Surrogate-model predictions

Task: estimate the ML-HSE06 hybrid DFT result for diffusion of carbon-site indium via carbon vacancies in 3C-carborundum (F-43m) (neutral).
Answer: migration barrier 6.49 eV

Q: What does ML-estimated HSE06 hybrid DFT give for diffusion of interstitial arsenic in zinc(II) oxide (+5 charge state)?
A: The migration barrier is 2.01 eV.

Q: What does estimated r2SCAN meta-GGA give for diffusion of aluminum-site iron via aluminum vacancies in θ-aluminium oxide (C2/m) (-4 charge state)?
A: The migration barrier is 2.34 eV.